Machine-learning estimates, not calculations

Within ML-predicted HSE06 hybrid DFT, the Hf_Ga-C_i associate in monoclinic Ga2O3 is found to have an Eb (Hf_Ga^{•} + C_i^{••} ⇌ (Hf_Ga–C_i)^{•••}, > 0 is attractive) of -0.86 eV.
The B_C-S_C associate in 3C-SiC was studied in ML-estimated HSE06 hybrid DFT, where its Eb (B_C′ + S_C^{••} ⇌ (B_C–S_C)^{•}, > 0 is attractive) equals 0.95 eV.
Within ML-estimated HSE06 hybrid DFT, Ag on Si's site next to Mg on Si's site in α-quartz SiO2 (space group P3221) is found to have an Eb (Ag_Si′ + Mg_Si′′ ⇌ (Ag_Si–Mg_Si)′′′, > 0 is attractive) of -0.01 eV.
Within ML-HSE06 hybrid DFT, Au hopping between interstitial positions in corundum Al2O3 (2+ charge state) is found to have a migration barrier of 1.94 eV.
Within estimated HSE06 hybrid DFT, the Se_S-Sn_Mo associate in molybdenite (MoS2) (space group P63/mmc, #194) is found to have an Eb (Se_S^{×} + Sn_Mo′ ⇌ (Se_S–Sn_Mo)′, > 0 is attractive) of -0.03 eV.
Within ML-HSE06 hybrid DFT, the Nb_Hf-O_Hf associate in m-HfO2 (remark: shallow levels aren't counted) is found to have a (−1/−2) defect level above the top of the valence band of 3.89 eV.
The Mn_Ga-Si_N associate in alpha-GaN was studied in surrogate HSE06 hybrid DFT (remark: shallow levels aren't counted), where its (+4/+2) defect level above the top of the valence band equals 0.37 eV.
Within surrogate HSE06 hybrid DFT, Al on B's site next to interstitial Ni in BN (space group F-43m) (remark: shallow levels aren't counted) is found to have a (0/−1) defect level below the bottom of the conduction band of 0.63 eV.